Estimates, from a fitted model

For each compound: ML-estimated coefficient of thermal conductivity [W/(cm K)]; ML-estimated melting point [K]
Co2Mn2O7: 0.075 1600
Si3P4: 0.120 1400
Nb0.2Cr0.8N1.06: 0.133 2400
CaGaCl3O9: 0.0161 600
cerium gallate: 0.0444 2000
GaBiSe3: 0.0075 980
Zn4SnTe5 (No. 8): 0.0191 1100
Ni0.26Cu0.74Al2O4: 0.067 1800
Al0.26In0.74P: 0.120 1400
Ba9Na6Si5Te15Se7: 0.0054 1200
Sr2ZnSe3: 0.0129 1500
NdGaS3: 0.0129 1400
LiY0.16Lu0.84F4: 0.0387 1100
La6Ce2Te3O22: 0.0292 2000
K1.9Cs0.1O: 0.0193 990
GaAs0.95N0.05: 0.140 1400
TiRhF7: 0.0267 890
GdLa3Mg4O10: 0.0229 2100
SrFPbYS3: 0.0117 1500
CsCrGaP2HO9: 0.0176 1300
GeS0.01Te0.99: 0.0172 890
Gd2.97Fe5Pb0.03O12: 0.0443 1900
Ba3Al3Ag5Se6S4: 0.00459 1300
Na2ZrTeO6: 0.0373 1800
MgBiS: 0.0238 1100
Gd2.99Pb0.01Fe5O12: 0.0458 1900
Ba3Ag2(SiS4)2: 0.0064 1400
ZnAsO3: 0.0318 1100
CeOPSe1.99S0.01: 0.0121 1300
La2Ni(SO3)4 (No. 14): 0.0207 1100
Ti2Ge3P6O25: 0.0374 1100
KBiTe2: 0.0078 1000